Estimated by a model fitted to DFT

| Compound | Space group | Case | Functional | Remark | Result |
|---|---|---|---|---|---|
| ceria (CeO2) | - | substitutional Al on the Ce sublattice next to a Fe_i interstitial | estimated HSE06 | - | energy released by the reaction Al_Ce(-1) + Fe_i(0) → Al_Ce–Fe_i(-1) 0.94 eV |
| wurtzite AlN | - | Li on Al's site next to Sn on Al's site | ML-predicted HSE06 | - | binding energy for E_F pinned at the valence band's top -0.17 eV |
| θ-Al2O3 | - | Cl substituting for O with an interstitial H atom as its nearest neighbour | surrogate HSE06 | - | binding energy in the neutral charge state 4.22 eV |
| TiC | Fm-3m | vacancy-mediated silver diffusion, rock-salt, on C's site, paired with a vacancy of C | ML-estimated r2SCAN | - | energy barrier for diffusion (excluding formation) 5.26 eV |
| SnO | P4/nmm | mobile interstitial K in the +1 charge state, tetragonal | ML-HSE06 | - | activation energy for migration 0.59 eV |
| baddeleyite-type HfO2 | - | complex of Si replacing an O atom and a Be interstitial | ML-HSE06 | shallow levels aren't counted | E(+2/0) − E_VBM 2.73 eV |
| anatase TiO2 | I41/amd | 1NN complex of C at an interstitial site with one H atom in an interstitial position | ML-estimated HSE06 | - | binding energy for E_F pinned at the conduction band's bottom 0.6 eV |
| SiGe, ordered as zinc blende (the real alloy is random) | - | interstitial Zr atom in the +2 charge state | ML-predicted r2SCAN | - | long-range migration barrier 1.98 eV |
| ZnTe | F-43m | interstitial Mn next to interstitial vanadium (V, which isn't a vacancy) | ML-estimated HSE06 hybrid DFT | shallow levels aren't counted | E(2+/+) - E_VBM 1.15 eV |
| alpha-quartz SiO2 | P3221 | Mg on Si's site next to interstitial Na | ML-HSE06 | - | binding energy of the complex formed via Mg_Si(-2) + Na_i(+1) → Mg_Si–Na_i(-1) 2.6 eV |
| Hf0.5Zr0.5O2 in hafnia's polar orthorhombic form, with Hf and Zr in alternate (001) planes | - | nearest-neighbour pair of substitutional P on the Zr site and substitutional Re on the Hf site | surrogate HSE06 | shallow levels aren't counted | location of ε(-5/-6) above the valence band edge 5.41 eV |
| tetragonal SrTiO3 | I4/mcm | phosphorus atom occupying an oxygen site beside a germanium atom occupying a strontium site | ML-predicted HSE06 | - | binding energy when E_F lies at mid-gap 1.31 eV |
| hexagonal La2O3 | - | interstitial Cl, q = +1 | ML-estimated r2SCAN | - | kinetic barrier to long-range diffusion 1.2 eV |
| YF3 | - | Ge_int carrying total charge 0, orthorhombic | ML-predicted HSE06 | - | diffusion barrier 0.64 eV |
| bulk hexagonal BN | - | Ag_B-N_B pair | surrogate HSE06 | shallow levels aren't counted | (0/-1) level measured from the valence band maximum 2.42 eV |
| C-type Y2O3 | - | Mo on Y's site next to Na on Y's site | ML-HSE06 | shallow levels aren't counted | 0/-1 level, VBM-referenced 3.11 eV |
| 3C-SiC | - | nearest-neighbour configuration of Sb at a site normally held by C and one N atom in an interstitial position | ML-predicted HSE06 | - | pair binding energy for a Fermi level at mid-gap -0.15 eV |
| beta-Ga2O3 | C2/m | Mo on Ga's site next to Zn on Ga's site | ML-predicted HSE06 | shallow levels aren't counted | +1/0 charge-state transition energy above the VBM 2.48 eV |
| rock-salt MgO | - | complex of the In_Mg substitutional defect and the O monovacancy at nearest-neighbour separation | ML-HSE06 | shallow levels aren't counted | transition level above valence band (+2/+1) 2.37 eV |
| GeO2 | - | diffusing Be interstitials in the +2 charge state, rutile | ML-estimated r2SCAN | - | rate-limiting migration barrier 0.64 eV |
| bixbyite In2O3 | - | Ni_i defect immediately neighbouring a single O vacancy | estimated HSE06 | - | binding energy associated with v_O(+2) + Ni_i(+2) → v_O–Ni_i(+4) -1.34 eV |
| GaP | - | interstitial Si atoms with charge 0, zinc-blende | ML-predicted HSE06 | - | rate-limiting migration barrier 0.81 eV |
| monoclinic ZrO2 | - | interstitial Mo with charge +3 | estimated HSE06 | - | long-range migration barrier 2.46 eV |
| silicon | - | interstitial Ni next to interstitial Si | surrogate HSE06 | shallow levels aren't counted | ε(+2/0) referenced to the valence band edge 0.49 eV |